| Compound | Symmetry | Case | Functional | Remark | Result |
|---|---|---|---|---|---|
| ScB2 | P6/mmm | (10-11) surface | ML-r2SCAN | - | work function φ 3.8 eV |
| ordered Ba0.5Sr0.5WO4 | I-4m2 | - | ML-r2SCAN, quasi-harmonic to first order | - | average linear CTE at 300 K (r2SCAN) 7 ppm/K |
| O4Se | C2/c | - | ML-r2SCAN | - | heat of formation -0.3 eV atom⁻¹ |
| U3Hf6P10 | F-43m | - | ML-r2SCAN | - | bulk elastic modulus 113 GPa |
| monoclinic V2O5(001) covered by cubic LaCd(111) | - | - | ML-r2SCAN+rVV10 | this method failed a lab check | work per unit area to separate the interface into two free surfaces 4.5 J m⁻² |
| In3CsS4 | P-6m2 | - | ML-r2SCAN+rVV10 | - | heat of formation -0.9 eV atom⁻¹ |
| Bi–Zr–Pb–O glass (18.5 at.% Bi, 12.2 at.% Zr, 8.6 at.% Pb and 60.7 at.% O) | - | - | ML-r2SCAN+rVV10 | a learned potential made the glass | Young's modulus E 50 GPa |
| Cl6FrKMg2 | P4/mmm | - | ML-HSE06 | - | predicted band gap 5.8 eV |
| Mg2Pd5Zn5 | C2/m | - | ML-r2SCAN | - | heat of formation -0.5 eV atom⁻¹ |
| GeTa2 | P-3m1 | (01-14)-oriented surface | ML-r2SCAN | - | work function φ 4.4 eV |
| Al10SbNb9O40 | P2 | - | ML-r2SCAN | - | static εr 24 |
| β-Ga1.5Al0.5O3/β-Ga0.75Al1.25O3 interface on a (−201) β-Al0.75In0.5Ga0.75O3 substrate | - | - | an ML model of a dielectric-dependent hybrid + spin-orbit coupling | this method failed a lab check | conduction band discontinuity ΔEc (positive if higher in β-Al1.25Ga0.75O3) 0.7 eV |
| As4Cs4SiTi | I222 | silicon diffusion via vacancies, ion charge: 2, path: the easiest | ML-HSE06 on a learned potential's paths | - | activation barrier for hopping 1.2 eV |
| Cr2F12Mg3 | P2_1/c | - | ML-r2SCAN | - | electron effective mass 10 m0 |
| Al2HfSe5 | Pnma | - | ML-r2SCAN+rVV10 | - | bulk elastic modulus 34 GPa |
| GaSb/Al0.5In0.5As interface on a (001) InP substrate | - | - | ML-HSE06 + spin-orbit coupling | this method failed a lab check | conduction band discontinuity ΔEc (positive if higher in In0.5Al0.5As) -0.4 eV |
| Ga0.75Al0.25As/Al0.5625Ga0.4375As0.9375P0.0625 interface on a (001) Ge substrate | - | - | ML-HSE06 + spin-orbit coupling | this method failed a lab check | valence band discontinuity ΔEv (positive if higher in Al0.25Ga0.75As) 0.2 eV |
| F3N3P2Ti8 | P1 | - | ML-r2SCAN | - | heat of formation -1.9 eV atom⁻¹ |
| As3Cr4STi | C2/m | (131)-oriented surface | ML-optB86b-vdW | - | work function φ 4.6 eV |
| Pnma Ir2Si(100) on R-3 Pd20Te7(10-11) | - | - | ML-r2SCAN+rVV10 | this method failed a lab check | work per unit area to separate the interface into two free surfaces 3.4 J m⁻² |
| a-SiO2/a-HfO2 interface with Mg–Zr oxide interlayer (cation ratio 50:50, total cation dose 10.9×10¹⁴ cm⁻²) | - | - | ML-r2SCAN | a learned potential made the glass; this method failed a lab check; the HfO2 is largely crystalline | threshold voltage shift ΔVth -0.19 V |
| O18Ta2Ti4Zn5 | R-3 | oxygen self-interstitial (O_{i}) | ML-r2SCAN with HSE06 band edges | further charges may be stable | (0/-) level relative to the valence band maximum 2.4 eV |
| Ag2CdGeSe4 | Pc | - | ML-HSE06 | - | predicted band gap 1.3 eV |
| MgSe4Tb2 | Fd-3m | - | ML-r2SCAN | without LO-TO splitting | highest phonon wavenumber at q = 0 (without LO–TO splitting) 256 cm-1 |
| Ir3La3Sc3Y22 | P4/mmm | - | ML-r2SCAN | - | modulus of rigidity (G) 25 GPa |
| β-Al0.75In0.5Ga0.75O3/β-Al1.25In0.5Ga0.25O3 on β-Ga2O3(001) | - | - | an ML model of a dielectric-dependent hybrid + spin-orbit coupling | this method failed a lab check | valence band discontinuity ΔEv (positive if higher in β-Al0.75In0.5Ga0.75O3) 0.2 eV |
| monoclinic double perovskite Lu2MnNiO6 | - | 300 K | ML-r2SCAN+U | - | phonon thermal conductivity of the isotopically pure crystal 6 W/(m K) |
| Ge/In0.75Ga0.25P on GaAs(110) | - | - | ML-HSE06 + spin-orbit coupling | this method failed a lab check | valence band discontinuity ΔEv (positive if higher in Ge) 0.9 eV |
| Pt14Ba25 | P3 | - | ML-r2SCAN+rVV10 | - | bulk elastic modulus 25 GPa |
| ordered Mg0.25Hg0.5Zn0.25Se | I-4 | (102)-oriented surface, from the bulk band edges | ML-r2SCAN | - | VBM depth below vacuum 5.9 eV |
| FeO7SbY2 | Imma | 300 K | ML-r2SCAN+U | - | phonon thermal conductivity of the isotopically pure crystal 2.7 W/(m K) |
| In0.75Ga0.25As0.6875P0.3125/InP interface on a (001) InP substrate | - | - | ML-HSE06 + spin-orbit coupling | this method failed a lab check | valence band discontinuity ΔEv (positive if higher in In0.75Ga0.25As0.6875P0.3125) 0.4 eV |